Machine-learning estimates, not calculations

the rhombohedral Y2C(0001)/hexagonal Pd2Si(10-10) interface was studied in surrogate r2SCAN+rVV10, where its work of separation (WoS) equals 3.55 J/m2. C2/m TiO(001) on Pnnm FeAs2(010) was studied in surrogate r2SCAN+rVV10 (remark: this method failed a lab check: work of separation), where its work of separation (WoS) equals 1.97 J/m2. Within surrogate r2SCAN+rVV10, the orthorhombic ZrPtGe(001)/bcc Na(110) interface is found to have a work of separation (WoS) of 1.54 J/m2. Within surrogate r2SCAN+rVV10, the hexagonal Ta5N6(0001)/bcc W(100) interface is found to have a work of separation (WoS) of 2.97 J/m2. the hexagonal Hf3Al3C5(0001)/rhombohedral InF3(01-12) interface was studied in surrogate r2SCAN+rVV10 (remark: this method failed a lab check: work of separation), where its work of separation (WoS) equals 3.08 J/m2. Within surrogate r2SCAN+rVV10, CuAu(101) on KBr(001) (rock salt structure) (remark: this method failed a lab check: a work of adhesion's change between two substrates) is found to have an interfacial cleavage energy of 0.48 J/m2. the orthorhombic MoP2(010)/hexagonal Pt2Si3(0001) interface was studied in surrogate r2SCAN+rVV10, where its work of separation (WoS) equals 1.65 J/m2. Ca(111)/CaF2(110) was studied in surrogate r2SCAN+rVV10 (remark: this method failed a lab check: a work of adhesion's change between two substrates), where its interfacial cleavage energy equals 0.63 J/m2. Within surrogate r2SCAN+rVV10, the CsCl-type TmTl(110)/tetragonal Cu2CdSiTe4(001) interface (remark: this method failed a lab check: work of separation) is found to have a work of separation (WoS) of 1.35 J/m2. the β-Mo2N(001)/tetragonal TiAlN2(110) [rock salt (100)] interface was studied in surrogate r2SCAN+rVV10, where its work of separation (WoS) equals 4.06 J/m2. Within surrogate r2SCAN+rVV10, the spinel MgSc2S4(100)/rhombohedral RbNdO2(10-14) interface is found to have a work of separation (WoS) of 1.1 J/m2. the tetragonal CuAl2(110)/orthorhombic V3B4(112) interface was studied in surrogate r2SCAN+rVV10, where its work of separation (WoS) equals 3.04 J/m2.